{"formula": "amorphous As71Nb29 oxide", "xc": "ML-r²SCAN+rVV10", "remark": "a learned potential made the glass", "formation energy [eV/atom]": -1.9}
{"formula": "CaW6O12", "sg": "R-3, #148", "xc": "ML-DFT-r2SCAN", "mean electron mass [m_e]": 7}
{"formula": "SrMg2N2", "sg": "P-3m1", "case": "Li on Mg's site", "xc": "ML-DFT-HSE06", "remark": "further charges may be stable", "transition level above valence band (0/-1) [eV]": 0.4}
{"formula": "BiIr2PdAu2", "sg": "I4mm, #107", "xc": "ML-DFT-r2SCAN", "phonon-limited resistivity at 300 K [μΩ cm]": 27}